| Compound | Method | Remark | Elastic modulus [GPa] |
|---|---|---|---|
| amorphous Fe54P29Hf17 | ML-r²SCAN | a learned potential made the glass; the modulus is about 15% above a fully relaxed glass's | 147 |
| amorphous SiC3.429N0.333 (density 3.108 g/cm³) | ML-r²SCAN+rVV10 | a learned potential made the glass | 404 |
| silicon calcium oxynitride glass (Si0.58Ca0.42O0.891N0.459) | ML-r²SCAN+rVV10 | a learned potential made the glass | 100 |
| amorphous Si27.2Ba10O59.7N3.1 | ML-r²SCAN+rVV10 | a learned potential made the glass | 59 |
| amorphous cobalt-strontium-silicon (68 at.% Co, 18 at.% Sr and 14 at.% Si) | ML-r²SCAN | a learned potential made the glass; the modulus is about 15% above a fully relaxed glass's | 74 |
| amorphous Zn44Si31B13Ga12 oxide | ML-r²SCAN+rVV10 | a learned potential made the glass | 74 |
| amorphous Co95Si5 oxide | ML-r²SCAN+rVV10 | a learned potential made the glass | 107 |
| amorphous tungsten-niobium-boron (68 at.% W, 27 at.% Nb and 5 at.% B) | ML-r²SCAN | a learned potential made the glass; the modulus is about 15% above a fully relaxed glass's | 194 |
| amorphous Al21Zr11.8Si4.1O63.2 | ML-r²SCAN+rVV10 | a learned potential made the glass | 136 |
| amorphous tungsten-iridium-copper (65 at.% W, 29 at.% Ir and 6 at.% Cu) | ML-r²SCAN | a learned potential made the glass; the modulus is about 15% above a fully relaxed glass's | 216 |
| amorphous Si34.7Nb3.9O26.4N35 | ML-r²SCAN+rVV10 | a learned potential made the glass | 167 |
| amorphous Ti29.5Pb3.1Bi2.1O65.3 | ML-r²SCAN+rVV10 | a learned potential made the glass | 104 |